Machine-learned estimates follow: all values approximate what the named method would give, and none is a calculation or measurement. Some random noise has been added.

In the case of a Fe dopant on a Si site neighboring a Mn dopant on a Ge site (Fe_Si–Mn_Ge) in zincblende Si0.5Ge0.5 (F-43m, #216, chemically ordered alloy), the association energy (neutral defects, positive if bound) from estimated hybrid DFT (HSE06) is about 1.7 eV.
The estimated hybrid DFT (HSE06) pair binding energy (neutral pair from neutral constituents, > 0 is attractive) for interstitial Mn next to interstitial Sc in zinc-blende SiGe (F-43m, an ordered alloy) is about 1.15 eV.
Here the complex binding energy (energy released on pairing) for neutral defects for the complex formed by substitutional vanadium and the vanadium interstitial in diamond-cubic germanium is given by estimated hybrid DFT (HSE06) as 2.4 eV.
What does estimated hybrid DFT (HSE06) give for the pairing energy for neutral pair from neutral constituents (energy released on pairing) of silver substituting for germanium complexed with barium substituting for silicon in zincblende Si₀.₅Ge₀.₅ (F-43m, No. 216, alloy with ordered site occupancy)? 1.9 eV.
The short answer is that the estimated hybrid DFT (HSE06) binding energy of the added interstitial for the complex formed when a single zinc interstitial joins a dopant-vacancy complex of composition ZnV in diamond cubic silicon (remark: all defects neutral) is about 4.6 eV.
Here the interstitial detachment energy (cost of moving the added interstitial far from the cluster, all species neutral) for the cobalt interstitial attached to the dopant-decorated vacancy S4V in diamond-cubic germanium (#227) is given by estimated hybrid DFT (HSE06) as about 1.5 eV.
The estimated hybrid DFT (HSE06) functional places the complex binding energy (isolated defects minus complex) for neutral defects for a vanadium interstitial next to a substitutional Al dopant in α-Ge at 1.4 eV.
The value we adopt for the estimated hybrid DFT (HSE06) total cluster binding energy of a vacancy with one Mg and two Zn on neighbouring lattice sites in elemental silicon-I (remark: all defects neutral) is 5.5 eV.
Checked the estimated hybrid DFT (HSE06) interstitial trapping energy (energy before capture minus energy after, neutral charge states throughout) for a single vanadium interstitial held at a vacancy decorated with four Ga on adjacent substitutional sites in diamond cubic Si (Fd-3m) and got 1.88 eV.
